# Output of a DFT surrogate for materials that may not exist

When amorphous 55HfO2–31SiO2–14ZrO2 (mol%) is calculated with ML-r2SCAN+rVV10 (remark: a learned potential made the glass), the Young's modulus is 115 GPa.
We ran ML-r2SCAN+rVV10 on amorphous 40Al2O3–33.9Nb2O5–26.1TiO2 (mol%) (remark: a learned potential made the glass) and found that its Young's modulus is 111 GPa.
We ran ML-r2SCAN+rVV10 on a-Al0.88Zr0.12O0.347N0.809 (remark: a learned potential made the glass) and found that its Young's modulus is 201 GPa.
When amorphous 40.1Al2O3–39.4ZnO–14.6SrO–5.8P2O5 (mol%) is calculated with ML-r2SCAN+rVV10 (remark: a learned potential made the glass), the Young's modulus is 100 GPa.
When a-Ba0.8Na0.2O0.821N0.052 is calculated with ML-r2SCAN+rVV10 (remark: a learned potential made the glass), the Young's modulus is 35 GPa.
When a-As17Hf37Se46 is calculated with ML-r2SCAN+rVV10 (remark: a learned potential made the glass), the Young's modulus is 60 GPa.
We ran ML-r2SCAN+rVV10 on a-As9Ge15Te76 (remark: a learned potential made the glass) and found that its Young's modulus is 19 GPa.
When amorphous Cu39W35B26 alloy is calculated with ML-r²SCAN (remark: a learned potential made the glass; the modulus is about 15% above a fully relaxed glass's), the Young's modulus is 184 GPa.
When a-B33As22Te45 is calculated with ML-r2SCAN+rVV10 (remark: a learned potential made the glass), the Young's modulus is 32 GPa.
We ran ML-r2SCAN+rVV10 on amorphous 24.8Ga2O3–46.9MgO–13.1In2O3–15.2SnO2 (mol%) (remark: a learned potential made the glass) and found that its Young's modulus is 120 GPa.
When amorphous 33.3Nb2O5–66.7GeO2 (mol%) is calculated with ML-r2SCAN+rVV10 (remark: a learned potential made the glass), the Young's modulus is 55 GPa.
We ran ML-r2SCAN+rVV10 on amorphous Na78N11Ga11 oxide (remark: a learned potential made the glass) and found that its Young's modulus is 45 GPa.